Machine-learning estimates, not calculations

Calculations on the Ta_Al-Fe_i complex in alpha-Al2O3 in R-3c with ML-HSE06 yield a binding energy of the pair in charge state +5 of -2.1 eV.
Calculations on a C_Si substitution paired with a Ni atom at an interstitial site in zinc-blende SiGe in F-43m (an ordered alloy) with estimated HSE06 yield a E_B (neutral) of 0.2 eV.
With ML-predicted HSE06, we obtain for selenium replacing a nitrogen atom paired with a gallium atom at an interstitial site in wurtzite GaN in P63mc a binding energy at E_F = mid-gap of -1.11 eV.
With estimated HSE06, we obtain for one In atom in place of a host C atom immediately neighbouring the Si_C substitutional defect in C in Fd-3m a neutral-state association energy of -1.01 eV.
Calculations on Ca substituting for Ga in the first coordination shell of the Ga monovacancy in crystalline InGaZnO4, with Ga and Zn ordered in rows with ML-HSE06 yield a binding energy at E_F = the valence band's top of 2.05 eV.
Calculations on the nearest-neighbour pair of the V_C defect and an interstitial Cu atom in 4H-SiC in P63mc with ML-estimated HSE06 yield a defect-pair binding energy for v_C(-1) + Cu_i(+1) → v_C–Cu_i(0) of 2.97 eV.
Calculations on a complex of tellurium at a germanium site and a H_i interstitial in diamond-cubic Ge in Fd-3m with ML-HSE06 yield a defect-pair binding energy for Te_Ge(+2) + H_i(-1) → Te_Ge–H_i(+1) of 1.3 eV.
Calculations on the Na_i defect adjacent to Zr occupying one Y site in cubic Y2O3 in Ia-3 with ML-HSE06 yield a complex binding energy, Zr_Y(-1) + Na_i(0) → Zr_Y–Na_i(-1) of 0.4 eV.
Calculations on a single Na interstitial immediately neighbouring interstitial Fe in monoclinic ZrO2 with ML-estimated HSE06 yield a binding energy (positive if they attract) (Fe_i(+2) + Na_i(+1) → Fe_i–Na_i(+3)) of -0.16 eV.
Calculations on the nearest-neighbour pair of a single Cr interstitial and interstitial N in zinc-blende ZnSe with surrogate HSE06 yield a charge-neutral pair binding energy of 1.81 eV.
Calculations on the 1NN complex of the Ag_Si substitutional defect with Ni at an interstitial site in silicon with ML-estimated HSE06 yield a neutral binding energy of 0.8 eV.
Calculations on Sb at a La site paired with substitutional Sc on the La sublattice in rhombohedral perovskite LaAlO3 with ML-estimated HSE06 yield a pair binding energy (Sb_La(0) + Sc_La(0) → Sb_La–Sc_La(0)) of 0.14 eV.